Estimates for ideal, clean interfaces

{"formula": "As (0001) (R-3m) on WN (10-10) (P-6m2)", "xc": "ML-predicted r2SCAN+rVV10", "work per unit area to separate the interface into two free surfaces [J/m²]": 0.51}